Approximate values from a learned model (not first-principles results):

Mo3O4Cl2 in Pmn21 by ML-PBEsol+U -> electronic permittivity 6.6
NiFeO2 in P63/mmc, at 300 K by ML-DFT (r2SCAN) -> isotopically pure lattice thermal conductivity 19 W/(m K)
Be2SrCo2O6 in R-3m by ML-hybrid DFT (HSE06) -> predicted band gap 3.6 eV
potassium oxopentachloromolybdate(V) in Pnma, interstitial O (O(i)) by ML-hybrid DFT (HSE06) (remark: further charges may be stable) -> transition level above valence band (+1/0) 0.9 eV